| Compound | Symmetry | Functional | Static dielectric constant |
|---|---|---|---|
| monoclinic MnSe₂O₅ | C2/c | ML-r²SCAN+U and HSE06 | 9 |
| hexagonal BaCo₃O₄ | P6̄2c | ML-r2SCAN meta-GGA | 14 |
| rhombohedral KSbF₆ | R3̄ | ML-r2SCAN meta-GGA | 4.9 |
| triclinic K₅Ti₂F₁₂ | P1 | ML-r²SCAN+U and HSE06 | 7 |